Approximate values: calculated results with some random noise added.

When the zirconium–vacancy pair moving on the hafnium sublattice in polar orthorhombic HfO2 (4- charge state) (remark: The r2SCAN search in 96 sites also met a path whose top is at only about 2.3 eV) is treated with approximate DFT-r2SCAN, the peak energy of the highest guest-atom jump is about 2.95 eV.
For a gold–sodium defect pair (Au_Si–Na_i) in Si-I, the ε(−1/−2) − E_v at the approximate DFT-r2SCAN level of theory is about 0.5 eV.
For an aluminum–vacancy defect pair (Al_Zr–Vac_O) in monoclinic ZrO2, the ε(+2/+1) − E_v expected from approximate PBE0 is 0.8 eV.
The approximate DFT-HSE06 data give the energy barrier for three-dimensional migration for the calcium–vacancy pair moving on the magnesium sublattice in rock-salt MgO (2- charge state) as 2.14 eV.
In the case of C in place of As at the interface of In0.5Al0.5As on In0.5Ga0.5As(001) (1.44×10¹⁴ per cm²), the partition energy E_part (in In0.5Al0.5As − in In0.5Ga0.5As) from approximate DFT-HSE06 is -0.07 eV.
The ΔE_seg (InP bulk → interface) that approximate DFT-r2SCAN assigns to interfacial N occupying As or P lattice sites in the In0.5Ga0.5As/InP(001) heterostructure (sheet concentration of 0.72×10¹⁴ atoms/cm²) is 0.00 eV.
Within the approximate DFT-r2SCAN approximation, the band offset shift (In0.25Ga0.75N − GaN) for B in place of Ga or In at the interface of In0.25Ga0.75N on GaN(0001) (2.85×10¹⁴ per cm²) takes the value about -0.2 eV.
What does approximate DFT-r2SCAN give for the GB segregation free energy of the Br impurity in Ru at T = 500 K? -1.75 eV.
Approximate DFT-r2SCAN GB segregation free energy for Co in Ta at 750 K: about -1.20 eV.
Going by approximate DFT-HSE06, the E_c − ε(0/−1) for substitutional nitrogen on the oxygen site (N_O) in hafnon (HfSiO4) should be about 4.74 eV.
